## Sc6CO2 in C2/m, (001) surface
ML-r2SCAN meta-GGA results
work function: 3.80 eV